According to ML-r²SCAN+rVV10, Ir2Pr5O2 (Fmmm, orthorhombic) (remark: 4f moments left out) has a current spin polarization of 2 %.

At the ML-DFT-r2SCAN level, Co3Mn3Zr3Sb3O2 (C2, monoclinic) shows a current spin polarization of 43 %.

According to ML-DFT-r2SCAN, Mn2BaSe4 (Fd-3m, cubic) has a current spin polarization of 100 %.

At the ML-r²SCAN+rVV10 level, AlNi2F8 (P-1, triclinic) shows a current spin polarization of 100 %.

According to ML-r²SCAN+U, AgNiIrO4 (Imma) has a current spin polarization of 97 %.

According to ML-r²SCAN+U, Sr3FeGeP7 (I4mm) has a current spin polarization of -5 %.

According to ML-DFT-r2SCAN, Pd5Cu (Cmmm, orthorhombic) has a current spin polarization of 7 %.

According to ML-DFT-r2SCAN, Mn9Zr2Sc (R-3m, rhombohedral) has a current spin polarization of 12 %.

According to ML-DFT-r2SCAN, Ba2Mg3Fe2As6 (Imm2) has a current spin polarization of 31 %.

According to ML-DFT-r2SCAN, PtV3 (P63/mmc, hexagonal) has a current spin polarization of -3 %.

At the ML-DFT-r2SCAN level, Mo3Sn2Cu14V9Zr6 (Pm, monoclinic) shows a current spin polarization of -3 %.

According to ML-DFT-r2SCAN, DyMnGa (P-62m) (remark: 4f moments left out) has a current spin polarization of 14 %.

According to ML-DFT-r2SCAN, La3CoPd (C2/m) has a current spin polarization of 5 %.

At the ML-DFT-r2SCAN level, Rh2MnBi (I4/mmm) shows a current spin polarization of 42 %.

According to ML-DFT-r2SCAN, WVB4 (P6/mmm, hexagonal) has a current spin polarization of -12 %.

At the ML-DFT-r2SCAN level, ordered Zr0.75Ti0.25Co2 (R3m, rhombohedral) shows a current spin polarization of 36 %.

At the ML-DFT-r2SCAN level, Pt6Rh5V (Immm, orthorhombic) shows a current spin polarization of -4 %.

At the ML-DFT-r2SCAN level, InNi2Ge (P4/mmm, tetragonal) shows a current spin polarization of 19 %.

According to ML-r²SCAN+rVV10, Th6TaV3Te3Se11 (P-4) has a current spin polarization of -24 %.

According to ML-DFT-r2SCAN, Nb9TiEu3O20 (I4/mmm, tetragonal) has a current spin polarization of -18 %.

At the ML-DFT-r2SCAN level, MgNi4Co (P4/mmm, tetragonal) shows a current spin polarization of 50 %.

According to ML-DFT-r2SCAN, TiCo2In5 (I4/mmm) has a current spin polarization of 14 %.

At the ML-DFT-r2SCAN level, CoMnN2 (P-4m2) shows a current spin polarization of -19 %.

At the ML-DFT-r2SCAN level, Cr5Sn7 (I4mm) shows a current spin polarization of 4 %.

According to ML-DFT-r2SCAN, GaCo2Nb2 (R3m, rhombohedral) has a current spin polarization of 21 %.

At the ML-DFT-r2SCAN level, CrRh2Pd6 (Fmmm) shows a current spin polarization of 2 %.

According to ML-DFT-r2SCAN, Sr3Ni8Pt (R-3m) has a current spin polarization of 14 %.

At the ML-DFT-r2SCAN level, Rh2FeHfB (P4/mmm, tetragonal) shows a current spin polarization of -54 %.

At the ML-DFT-r2SCAN level, La2CoAl4Ge2 (I4/mmm) shows a current spin polarization of 28 %.

According to ML-DFT-r2SCAN, MgMn6Ga6 (Immm) has a current spin polarization of 22 %.

At the ML-DFT-r2SCAN level, ZrPu3Na4S8 (R-3m, rhombohedral) shows a current spin polarization of 100 %.

At the ML-r²SCAN+U level, Fe2Hg3GeO9 (P4/mmm, tetragonal) shows a current spin polarization of 50 %.